{"compound": "AgCuCdSiTe4", "space_group": "I-4, No. 82", "method": "ML-HSE", "predicted band-gap energy [eV]": 1.2}
{"compound": "amorphous Ge24Se70Al6", "method": "ML-r²SCAN+rVV10", "remark": "a learned potential made the glass", "mass density (ρ) [g/cm^3]": 4.1}
{"compound": "amorphous Ge36Si6Se58 (at.%)", "method": "ML-r²SCAN+D3", "remark": "a learned potential made the glass", "formation energy E_f [eV per atom]": -0.2}
{"compound": "Li3Sr2TaO6", "space_group": "Fddd, No. 70", "method": "ML-r²SCAN", "formation energy per atom [eV per atom]": -2.8}